Estimated by a model fitted to DFT

* YPt₂(110) on ZrGe₂(010): ML-r2SCAN+rVV10 ideal work of separation (W_sep) 3.18 J m⁻²
* Cu₂HgSiTe₄(001) on ScN(100): ML-r2SCAN+rVV10 ideal work of separation (W_sep) 0.88 J m⁻²
* Pt(110) on MoP(0001): ML-r2SCAN+rVV10 ideal work of separation (W_sep) 5.31 J m⁻²
* Sc(0001)/Y-ended YB₂(0001) (aluminium diboride structure) interface: ML-r2SCAN+rVV10 (remark: this method has passed no lab check, and failed one on pairs that react) separation work 2.28 J m⁻²
* CoSi(100) on LaGa₂(0001): ML-r2SCAN+rVV10 ideal work of separation (W_sep) 2.78 J m⁻²
* Ir(111)/NaF(110) (rock salt structure) interface: ML-r2SCAN+rVV10 (remark: this method failed a lab check: a work of adhesion's change between two substrates) separation work 0.6 J m⁻²
* TiH₂(112) on TiGa₃(101): ML-r2SCAN+rVV10 ideal work of separation (W_sep) 2.21 J m⁻²
* Pm-3m Ti3AlN(111) on R-3c AlF3(10-11): ML-r2SCAN+rVV10 (remark: this method failed a lab check: work of separation) ideal work of separation (W_sep) 1.43 J m⁻²
* RuTe₂(100) on AgLaOS(001): ML-r2SCAN+rVV10 ideal work of separation (W_sep) 0.96 J m⁻²
* BaO(100) on Na₃OCl(100): ML-r2SCAN+rVV10 ideal work of separation (W_sep) 0.68 J m⁻²
* MgCN₂(011̄2) on t-ZrO₂(001): ML-r2SCAN+rVV10 ideal work of separation (W_sep) 0.95 J m⁻²
* NbB₂(101̄1) on CaTiO₃(100): ML-r2SCAN+rVV10 (remark: this method failed a lab check: work of separation) ideal work of separation (W_sep) 1.18 J m⁻²
* Im-3m Nb(110) on I41/amd YSi2(101): ML-r2SCAN+rVV10 ideal work of separation (W_sep) 3.44 J m⁻²
* Nb₃S₄(112̄0) on hexagonal CdS(101̄0): ML-r2SCAN+rVV10 (remark: this method failed a lab check: work of separation) ideal work of separation (W_sep) 0.7 J m⁻²
* CrB(111) on Pt₂Si(101): ML-r2SCAN+rVV10 ideal work of separation (W_sep) 2.89 J m⁻²
* R-3 MgTiO3(0001) on R-3 ZnTiO3(0001): ML-r2SCAN+rVV10 ideal work of separation (W_sep) 2.48 J m⁻²